Estimates, from a fitted model

# ML-estimated Poisson's ratio ν; ML-estimated fusion temperature [K]
Nb0.1Ti0.9C0.91 is 0.18 3202
GeIr3 is 0.34 1801
Fe2.55Al0.45O4 is 0.33 1732
BiN (bismuth nitride) is 0.27 1049
AlMn6Sb4Si is 0.26 1188
In2LaNbO7 is 0.30 1889
CeMn8Sn4 is 0.22 1332
Fddd KNLi2 is 0.29 844
BaDy2Ga2O7 is 0.28 1969
C3N2Nb2Zr3 is 0.21 2968
GePt2 is 0.38 1487
SiSrZn is 0.19 1374
Pt13Sn9 is 0.34 1419
BaAl2Ge0.7Si1.3 is 0.24 1411
Al0.8Ni6.12Co0.2W0.88 is 0.31 1610
As2CdMnNi2 is 0.33 1082
Tm0.9W0.1Ir4Ga is 0.33 2016
Dy2CaAl2O7 is 0.24 2066
Ga2O7Pr2Sr is 0.27 1838
CaCoMn is 0.27 1134
CaNiC2O6 is 0.30 1444
In0.19Ga0.81Se is 0.26 1112
Eu0.828Dy0.072Mn6Sn6 is 0.21 1228
Pd2Sb2TiZn is 0.33 1207
Pt3S10W2 is 0.23 1189
H2O5TiZn2 is 0.35 1163
Al6Si5 is 0.25 1000
Al4Nb4SiTi is 0.23 2222
Ca8GaMn2N8 is 0.27 1637
Eu2Sn is 0.22 1535
Hf0.9Ta0.1B is 0.18 2900
NO4Tm (No. 141) is 0.32 1194